A fitted model's guesses (not calculations):

Cd(0001) on Zr-ended CaZrO3(010) (orthorhombic perovskite structure) was studied in ML-r2SCAN+rVV10 (remark: this method failed a lab check), where its work of separation equals 0.68 J m⁻².